Neural-network predictions for known or invented materials (not first-principles results)

- rhombohedral LiLaSe₂ (R3̄m): ML-r²SCAN+rVV10 estimated band gap 2.1 eV
- Pd₂B/CdSe(0001) interface: ML-r²SCAN with HSE06 band edges (remark: this method failed a lab check) electron barrier 0.0 eV